We used a machine-learned model to estimate what the named method would give for every value below; these are not calculations or measurements. Some random noise has been added.

The entry for Mo on B's site next to Sb on B's site in BN (F-43m) records the estimated DFT-HSE06 binding energy (positive if they attract) (between neutral defects) as 0.11 eV.
As for N on a host lattice site at an interface site in the Pt2Si (ThH2 type)/Si(110) stack (remark: an idealized interface), the interface segregation energy (referenced to the dopant inside the semiconductor, negative if the best interface site attracts it) with estimated DFT-r2SCAN comes out at -1.4 eV.
For an added Ru atom on top of the layer in the first coordination shell of a vacancy left by a missing W atom in WS2 monolayer (remark: all defects neutral), the binding energy expected from estimated DFT-HSE06 is 5.5 eV.
In the case of the W-Na pair (W_{Ga}–Na_{i}) in wurtzite GaN (No. 186), the binding energy (positive if they attract) (between neutral defects) from estimated DFT-HSE06 is 0.49 eV.
When the P-on-W substitution immediately neighbouring one Te atom in place of a host S atom in WS2 monolayer is treated with estimated DFT-HSE06, the binding energy (energy released when two neutral defects form a neutral pair) is 0.9 eV.
The predicted dopant segregation energy for a substitutional In atom at the interface of Pd2Si on Ge(111) (remark: an idealized interface), using estimated DFT-r2SCAN, is -1.0 eV.
If estimated DFT-r2SCAN is used for a film of Au(111) on Nb2O5(111) with Zr at a dose of 1.2e15 cm^-2 at the interface (remark: not checked against measurements), the resulting impurity-modified work of separation is about 2.7 J/m^2.
What does estimated DFT-HSE06 give for the binding energy (energy cost of separating the pair) for neutral pair from neutral constituents of Mg on Ge's site next to interstitial Hf in zinc-blende SiGe (F-43m, an ordered alloy)? 2.52 eV.
The estimated DFT-HSE06 prediction for the pair binding energy of the nearest-neighbour pair of one Cr atom adsorbed on the sheet and a single Si atom replacing Mo in MoS2 monolayer (remark: all defects neutral) is 4.0 eV.
Density functional theory with estimated DFT-r2SCAN puts the dopant segregation energy (best interface site relative to the semiconductor interior, negative if the interface is preferred) for the Al-on-Si substitution at the interface between VGe2 and Si(100) (remark: an idealized interface) at -1.22 eV.
For the Y(Be)–Na(Be) center in wurtzite BeO, the E_bind (neutral pair from neutral constituents, energy cost of separating the pair) at the estimated DFT-HSE06 level of theory is 5.88 eV.
Within the estimated r2SCAN+rVV10 approximation, the relaxed work of separation for ThO2(110) coated with TiN(001), with 9.8 atoms/nm² of C at the boundary (remark: this method failed a lab check: a work of adhesion's change between two substrates) takes the value 1.5 J/m^2.
Q: What is the estimated DFT-r2SCAN interfacial work of separation for the Ag(001)/W2C(111) junction incorporating N at a dose of 9.2e14 cm^-2 (remark: not checked against measurements)? A: 0.9 J/m^2.
